Estimates from a network trained on simulations.

* LaS₆Sb₃ (space group P2₁/m, No. 11): ML-DFT-r2SCAN (remark: without LO-TO splitting) highest zone-center phonon frequency 334 cm⁻¹
* Ta₂₃.₇Nb₄.₉O₇₁.₄ glass: ML-r2SCAN+rVV10 (remark: a learned potential made the glass) formation energy -3.0 eV/atom
* CaF2 (space group Pnma), interstitial Br, in the growth that favours it most: ML-r2SCAN with HSE06 band edges (remark: further charges may be stable) formation energy with Fermi level in mid gap 5.2 eV
* AlNb₆Pt (space group Pm3̄, No. 200): ML-DFT-r2SCAN shear modulus 83 GPa
* AlNbTa₆ (space group Pm3̄, No. 200): ML-DFT-r2SCAN plasma frequency 3.5 eV
* Al₃Ge₄Tb₂ (space group Cmce, No. 64): ML-DFT-r2SCAN (remark: 4f levels left out) estimated band gap 0.0 eV
* interface of β-Al₀.₂₅In₀.₂₅Ga₁.₅O₃ with β-In₂O₃ grown on β-AlGaO₃(001): an ML model of a dielectric-dependent hybrid + spin-orbit coupling (remark: this method failed a lab check) electron barrier from the first layer into the second -1.3 eV
* C₂MgMn₂Pd₂Rh₂S (space group P4/mmm, No. 123), Cᵢ diffusion, path: the easiest: ML-r2SCAN on a learned potential's paths migration barrier 1.1 eV
* Nb₂O₃Sr (space group I4/mmm, No. 139): ML-DFT-r2SCAN formation energy -2.4 eV per atom
* Mo₄O₁₅Y₂ (space group P2₁/c, No. 14), nitrogen on the oxygen site (NO): ML-DFT-HSE06 (remark: further charges may be stable) transition level above valence band (0/-1) 2.4 eV
* HfTl₃ (space group P6₃/mmc, No. 194), (0001) slab: ML-DFT-r2SCAN surface energy 0.5 J/m²
* BHf₄Sn₂Y (space group Pbcm, No. 57), (110) slab: ML-DFT-r2SCAN work function 3.9 eV
* Ge₃La₂PdRh₄ (space group P4̄m2, No. 115): ML-DFT-r2SCAN estimated band gap 0.0 eV
* In(001)/InP(110): ML-r2SCAN+rVV10 with HSE06 band edges (remark: this method failed a lab check) electron barrier 0.4 eV
* LaO₃Rh (space group P6₃22, No. 182): ML-r2SCAN, quasi-harmonic to first order mean linear thermal expansion at 300 K by r2SCAN 7 10⁻⁶/K
* K2PdAs2 (space group Cmcm): ML-r2SCAN and r2SCAN+rVV10 static dielectric constant 12